ML-DFT-r2SCAN gives the interchange of one Sn atom and one Re atom in Ta14ReSi2Sn2 (P6_222) (charge: 0) a ΔE for site exchange of a nearby atom pair of 0.66 eV.
ML-DFT-r2SCAN gives CsBaCaH3S (P4/nmm) a B0 of 25.5 GPa.
ML-DFT-PBEsol gives LiAlTi2O6 (C2/m) a G of 56 GPa.
ML-DFT-r2SCAN predicts that GdNb3O9 (Cmcm) has a G of 68 GPa.
ML-DFT-HSE06 gives melt-quenched amorphous S-Ge-As-Te (22 at.% Ge, 14 at.% As and 13 at.% Te, balance S) (remark: a learned potential made the glass) an estimated bandgap without tail states of 2.34 eV.
ML-r2SCAN+rVV10 predicts that P21/c Co2Al9(001) on Pnma Ca3SiO(110) (remark: this method failed a lab check) has a work of separation of 1.72 J/m2.
ML-HSE06+SOC predicts that GaP/AlAs0.5625P0.4375 on GaAs(001) (remark: this method failed a lab check) has an Ec(AlAs0.5625P0.4375) - Ec(GaP) of -0.13 eV.
ML-r2SCAN+rVV10 gives a neutral Mn vacancy (V_Mn) in Mn2NbP6 (C2/m) (Mn-rich) a formation energy of 2.73 eV.
ML-DFT-r2SCAN predicts that AlGaCu4Ag2S8 (P1) has a formation enthalpy of -0.51 eV/atom.
ML-DFT-r2SCAN gives the (114) facet of PtRh3Zn4 (I4/mmm) a surface formation energy of 1.80 J/m2.
ML-r2SCAN+rVV10 predicts that the (10-1) facet of HfHSeI (P2_1) has a surface formation energy of 0.32 J/m2.
ML-DFT-r2SCAN predicts that the (114) surface of Zr3Bi4 (Cmcm) has a surface formation energy of 0.70 J/m2.
ML-DFT-r2SCAN gives Ba16Hf15WO48 (R3m) a formation enthalpy of -3.55 eV/atom.
ML-r2SCAN with HSE06's shift predicts that melt-quenched amorphous aluminum silicon sodium oxide (Al0.83Si0.13Na0.04O1.525) (remark: a learned potential made the glass; this method failed a lab check) has an estimated E_Tauc of 5.68 eV.
ML-r2SCAN with HSE06 band edges predicts that V3Rh in contact with β-Ga2O3(001) (remark: this method failed a lab check) has an n-type Schottky barrier of 0.03 eV.
ML-DFT-PBEsol predicts that the (01-12) facet of Sc2Nb9ZnB12 (R3) has a surface formation energy of 2.97 J/m2.